Learned estimates of DFT results for possibly hypothetical materials

With ML-r²SCAN+U, we obtain for Sr3CrW2O9 (P3m1) a bulk modulus B0 of 178 GPa.
Calculations on the NaTaO3/LaScO3 heterojunction, pseudomorphic on BiLuO3(001) with an ML model of a dielectric-dependent hybrid + SOC (remark: this method failed a lab check) yield a ΔEv (first layer relative to the second layer) of 0.1 eV.
With ML-r²SCAN, we obtain for the (121) surface of MnNb4Al3B16 (Immm) a WF of 4.5 eV.
Calculations on the β-AlIn0.5Ga0.5O3/β-AlIn0.25Ga0.75O3 heterojunction, pseudomorphic on β-Ga2O3(−201) with an ML model of a dielectric-dependent hybrid + SOC (remark: this method failed a lab check) yield a ΔEc (second layer relative to the first layer) of 0.3 eV.
With ML-r²SCAN, we obtain for glassy 32.8In2O3·23.4Ga2O3·43.8SiO2 (remark: a learned potential made the glass) a static dielectric constant of 11.
Calculations on the (0001) surface of In2Al7 (P-3m1) with ML-r²SCAN yield a WF of 4.1 eV.
With ML-r²SCAN, we obtain for the amorphous HfO2–crystalline Nb3Pt interface, with 4.5 O/nm² at the interface (remark: a learned potential made the glass) an unrelaxed work of separation of 3.4 J/m^2.
With ML-r²SCAN with HSE06 band edges, we obtain for the AuSb2–ZnO(0001) interface (remark: this method failed a lab check) an n-type Schottky barrier height of -0.3 eV.
Calculations on Ca5Al2Hf3O14 (C2/c) with ML-HSE yield an ε∞ of 3.6.
With ML-GGA-PBEsol, we obtain for the LaGaSn (010) surface (Cc) a WF of 3.8 eV.
With ML-r²SCAN, we obtain for the amorphous SiO2–AuNi interface (remark: a learned potential made the glass) an unrelaxed work of separation of 0.1 J/m^2.
With an ML model of a dielectric-dependent hybrid + SOC, we obtain for the NaSbO3/Sr0.5Ca0.5ZrO3 heterojunction, pseudomorphic on NdScO3(001) (remark: this method failed a lab check) a ΔEc (second layer relative to the first layer) of 3.3 eV.